# Values estimated by a neural network for known or invented materials (not simulated directly)

Calculations on a (101̄1)-oriented surface of rhombohedral B₃YO₆ (#148) (from the bulk band edges) with ML-r2SCAN yield an ionization energy of 8.05 eV.
With ML-HSE06, we obtain for a (001)-oriented surface of monoclinic GeTeO₅ (#4) (from the bulk band edges) an ionization energy of 10.49 eV.
With ML-HSE06, we obtain for a (112̄)-oriented surface of monoclinic SrGe(AsO₄)₂ (#12) (from the bulk band edges) an ionization energy of 9.07 eV.
With ML-r2SCAN, we obtain for a (201)-oriented surface of melilite-type Gd₂Be₂GeO₇ (from the bulk band edges) an ionization energy of 6.69 eV.
With ML-HSE06, we obtain for the (110) surface of Zr3Pt4Sb4 (I-42m) (from the bulk band edges) an ionization energy of 4.73 eV.
Calculations on a (001)-oriented surface of monoclinic Ba₃Lu₄O₉ (#6) (from the bulk band edges) with ML-HSE06 yield an ionization energy of 4.08 eV.
Calculations on a (010)-oriented surface of monoclinic Lu₄N₂Te₂Se (#12) (from the bulk band edges) with ML-HSE06 yield an ionization energy of 4.32 eV.
With ML-HSE06, we obtain for the (100) surface of YFeO3 (Pnma) (from the bulk band edges) an ionization energy of 6.85 eV.
With ML-HSE06, we obtain for a (110)-oriented surface of tetragonal PdSi₃P₄ (#121) (from the bulk band edges) an ionization energy of 5.42 eV.
With ML-HSE06, we obtain for a (101̄4)-oriented surface of rhombohedral FeAlF₆ (#148) (from the bulk band edges) an ionization energy of 12.06 eV.
Calculations on the (110) surface of Zn2MgO3 (Cmc21) (from the bulk band edges) with ML-r2SCAN yield an ionization energy of 6.20 eV.
With ML-HSE06, we obtain for a (001)-oriented surface of monoclinic Mo₂AlVO₆ (#15) (from the bulk band edges) an ionization energy of 4.81 eV.
With ML-r2SCAN, we obtain for the (10-10) surface of InAlO3 (P63/mmc) (from the bulk band edges) an ionization energy of 6.19 eV.
With ML-r²SCAN+rVV10, we obtain for a (201)-oriented surface of orthorhombic InSbS₃ (#62) (from the bulk band edges) an ionization energy of 6.18 eV.
Calculations on the (023) surface of NaAgAu2Ti2O6 (Cmcm) (from the bulk band edges) with ML-r2SCAN yield an ionization energy of 5.01 eV.
With ML-r²SCAN+rVV10, we obtain for a (111)-oriented surface of triclinic Sr₃EuP₃H₆O₁₂ (#1) (from the bulk band edges) an ionization energy of 3.49 eV.
Calculations on a (103)-oriented surface of orthorhombic LaAgSe₂ (#19) (from the bulk band edges) with ML-r2SCAN yield an ionization energy of 5.21 eV.
With ML-r2SCAN, we obtain for a (101̄0)-oriented surface of hexagonal BaSnO₃ (barium metastannate) (#194) (from the bulk band edges) an ionization energy of 4.91 eV.
With ML-HSE06, we obtain for a (101)-oriented surface of orthorhombic Mg₂NiO₃ (#71) (from the bulk band edges) an ionization energy of 5.60 eV.
With ML-HSE06, we obtain for the (320) surface of Mn5Be3Fe2O10 (Pna21) (from the bulk band edges) an ionization energy of 4.62 eV.
With ML-HSE06, we obtain for the (101) surface of CaMn2As2 (I4/mmm) (from the bulk band edges) an ionization energy of 4.85 eV.
Calculations on a (112̄0)-oriented surface of rhombohedral CdAlAsS (#160) (from the bulk band edges) with ML-r2SCAN yield an ionization energy of 5.73 eV.
Calculations on a (112̄0)-oriented surface of rhombohedral Ac₃AsSe₃ (#161) (from the bulk band edges) with ML-r²SCAN+rVV10 yield an ionization energy of 4.59 eV.
Calculations on a (010)-oriented surface of orthorhombic Cu₂SiSeS₂ (#44) (from the bulk band edges) with ML-HSE06 yield an ionization energy of 5.32 eV.